formula & space group & functional & remark & ω_max(Γ) [1/cm] \\
\hline
Tc3Pd3LuF21 & P42_12 & ML-PBE0 & without LO-TO splitting & 666 \\
Re2NaCsO8 & P-3m1 & ML-r2SCAN meta-GGA & without LO-TO splitting & 1020 \\
ordered Sr0.25Ca0.75Se & P4/mmm & ML-r²SCAN+rVV10 & without LO-TO splitting & 228 \\
Ag6NiF8 & R-3 & ML-r2SCAN meta-GGA & without LO-TO splitting & 397 \\
Na5In(PO4)2F2 & C2/c & ML-r2SCAN meta-GGA & without LO-TO splitting & 1111 \\
AuSeO4F & P-1 & ML-r²SCAN+U & without LO-TO splitting & 930 \\
WMnZn2N4 & I-42m & ML-r2SCAN meta-GGA & without LO-TO splitting & 847 \\
indium(I) tetrafluoroborate & Pnma & ML-r2SCAN meta-GGA & without LO-TO splitting & 1145 \\
MgLa2F8 & C2/m & ML-r2SCAN meta-GGA & without LO-TO splitting & 519 \\
Sn2Na2As3B & P6_3cm & ML-r²SCAN+rVV10 & without LO-TO splitting & 726 \\
NaBaSiO4H & P2_1 & ML-r2SCAN meta-GGA & without LO-TO splitting & 2821 \\
H9C9NCl2O & Pnma & ML-r2SCAN meta-GGA & without LO-TO splitting & 3379 \\